Approximate values: calculated results with some random noise added.

Turning to the Si-segregated Σ5(210) boundary in Ir (interstitial position 1), the approximate r2SCAN (Ansatz, relaxing) segregation energy per defect amounts to -1.02 eV.
The approximate DFT-r2SCAN number for the segregation energy per defect of a Σ7(123) grain boundary in Ir (structure 2) with Si at interstitial site 3 is about -1.86 eV.
If approximate r2SCAN (Ansatz, on a learned potential's structure, mesh ang: 32) is used for a Σ27(115) grain boundary in Cu with O in hole 1, the resulting segregation energy per defect is about -0.95 eV.
Approximate r2SCAN (Ansatz, on a learned potential's structure, coarse mesh) segregation energy per defect for the Ru (11-23) grain boundary with S at interstitial site 2: about -2.31 eV.
For the Cu Σ3(110) twist GB (structure 2) containing interstitial S at site 3 and a monovacancy on the small-volume site, approximate r2SCAN (VASP, on a learned potential's structure, grain ang: 13, mesh ang: 42, relaxed ang: 8) gives the segregation energy per defect as -1.0 eV.
In this work, the segregation energy per defect for a Σ9(221) grain boundary in Cu with O in hole 1 at the approximate DFT-r2SCAN level is about -1.02 eV.
The segregation energy per defect for a Σ3(112) boundary in tungsten containing an interstitial oxygen impurity at site 1, according to approximate r2SCAN (Ansatz, on a learned potential's structure, grain ang: 18, mesh ang: 48, relaxed ang: 10), is -0.90 eV.
If approximate r2SCAN (Ansatz, on a learned potential's structure, grain ang: 14, mesh ang: 32, relaxed ang: 10) is used for a Σ3 (110) twist grain boundary in Mo with O at interstitial site 1, the resulting segregation energy per defect is -1.38 eV.
If approximate DFT-r2SCAN is used for a Σ5(310) copper grain boundary containing a tight-site vacancy, with C segregated to interstitial position 1 and O to the loose substitutional site, the resulting segregation energy per defect is -1.00 eV.
As for Mo Σ5(210) GB (×2 cell) + O_i (site 1) + S_i (site 2) + Mo vacancy (loose site), the segregation energy per defect with approximate DFT-r2SCAN comes out at -2.54 eV.
In this work, the segregation energy per defect for a Σ3(112) GB in W with Si segregated to the large-volume substitutional site at the approximate r2SCAN (Ansatz, on a learned potential's structure, mesh ang: 24, spin orbit: True) level is -0.27 eV.
